TiAlB₄ (titanium aluminum boride) (P6/mmm) by ML-r²SCAN => elastic shear modulus 174 GPa
K₄LaEu₃O₈ (potassium lanthanum europium oxide) (R-3m) by ML-r²SCAN => elastic shear modulus 43 GPa
CsLiThS₃ (cesium lithium thorium sulfide) (Cmcm) by ML-r2SCAN+rVV10 => elastic shear modulus 18 GPa
LiNdS₂ (lithium neodymium sulfide) (P6₃/mmc) by ML-r2SCAN+rVV10 => elastic shear modulus 26 GPa
Mg₃Sn₂PbF₁₂ (magnesium tin lead fluoride) (C2) by ML-r2SCAN+rVV10 => elastic shear modulus 24 GPa
Ni₂AsTe₂ (P6₃/mmc) by ML-r2SCAN+rVV10 => elastic shear modulus 26 GPa
CuO(AsO₄) (C2/c) by ML-r²SCAN => elastic shear modulus 28 GPa
Sr₅Ta₂O₁₀ (strontium tantalum oxide) (C2) by ML-r²SCAN => elastic shear modulus 46 GPa
Cs₃PS₃ (P2₁2₁2) by ML-r2SCAN+rVV10 => elastic shear modulus 7 GPa
Sc2PdAl3 (P63/mmc) by ML-r²SCAN => elastic shear modulus 75 GPa
YSn₃MoW₃Se₁₂ (P-1) by ML-r2SCAN+rVV10 => elastic shear modulus 26 GPa
FeTiN₂ (iron titanium nitride) (R3m) by ML-r²SCAN => elastic shear modulus 106 GPa
VCo2Rh (R-3m) by ML-r²SCAN => elastic shear modulus 106 GPa
AgSrPO₄ (Pna2₁) by ML-r2SCAN+rVV10 => elastic shear modulus 30 GPa
intermetallic TiPdAuAl (P6₃mc) by ML-r²SCAN => elastic shear modulus 52 GPa
Rb₂NaGdZnI₈ (P2₁/m) by ML-r²SCAN => elastic shear modulus 4.7 GPa